These calculated values have been blurred a little, so none is exact

formula & symmetry & system & theory & remark & result \\
\hline
theta-aluminium oxide & - & defect pair of a N-for-O substitution and a Mg-for-Al substitution & approximate HSE06 & - & charge-state transition level (0/−) referenced to the VBM 1.76 eV \\
hafnium dioxide (HfO$_2$) & Pca2$_1$ & defect pair of a Mg-for-Hf substitution and a Mg-for-Hf substitution & approximate HSE06 & the host may rearrange around Mg_Hf–Mg_Hf(0); the host may rearrange around Mg_Hf(0) & pairing energy (positive = bound) for Mg$_{Hf}^{×}$ + Mg$_{Hf}^{×}$ -> (Mg$_{Hf}$-Mg$_{Hf}$)$^{×}$ 1.72 eV \\
ordered ferroelectric hafnium zirconate & - & interstitial Li diffusion, charge state +1 & approximate r2SCAN & - & energy barrier for migration along [1 0 0] 1.06 eV \\
monoclinic ZrO2 & P21/c & F on O's site next to Y on Zr's site & approximate HSE06 & - & pairing energy (positive = bound) for F$_{O}^{•}$ + Y$_{Zr}$′ -> (F$_{O}$-Y$_{Zr}$)$^{×}$ 0.5 eV \\